| Compound | Symmetry | Theory | Vibrational free energy (50 K) [meV/atom] |
|---|---|---|---|
| Bi2MnIn | Fm-3m | ML-r2SCAN meta-GGA | 12.1 |